Surrogate-model predictions for possibly hypothetical materials (not simulated directly).

Calculations on amorphous Ga87In13 oxide with ML-r2SCAN (remark: a learned potential made the glass) yield a static k value of 11.8.